# Surrogate-model predictions for materials that may not exist (not first-principles results)

With ML-r2SCAN, we obtain for monoclinic Cu3(PO4)2 (copper(II) phosphate) (space group #14) a conduction-band density-of-states effective mass of 10.7 m_e.